1. monolayer GaSe on Co(0001): ML-r2SCAN+rVV10 unrelaxed work of separation 0.81 J/m²
2. monolayer BiOI in contact with ZrSiSe: ML-r2SCAN+rVV10 unrelaxed work of separation 0.24 J/m²
3. monolayer arsenene in contact with VTe2: ML-r2SCAN+rVV10 unrelaxed work of separation 0.26 J/m²
4. monolayer HfS2 in contact with Zr(0001): ML-r2SCAN+rVV10 unrelaxed work of separation 2.89 J/m²
5. monolayer GeS in contact with Bi(01-12): ML-r2SCAN+rVV10 unrelaxed work of separation 0.41 J/m²
6. monolayer arsenene in contact with W(100): ML-r2SCAN+rVV10 unrelaxed work of separation 5.23 J/m²
7. monolayer GaTe in contact with NbSe2: ML-r2SCAN+rVV10 unrelaxed work of separation 0.26 J/m²
8. monolayer PbI2 in contact with Sb(0001): ML-r2SCAN+rVV10 unrelaxed work of separation 0.19 J/m²
9. monolayer PtSe2 in contact with TaC(100): ML-r2SCAN+rVV10 unrelaxed work of separation 1.10 J/m²
10. monolayer WSSe (S side down) in contact with PdBi2: ML-r2SCAN+rVV10 unrelaxed work of separation 0.35 J/m²
11. monolayer SnO in contact with TaN(100): ML-r2SCAN+rVV10 unrelaxed work of separation 1.64 J/m²
12. monolayer h-BN in contact with TaC(100): ML-r2SCAN+rVV10 unrelaxed work of separation 0.42 J/m²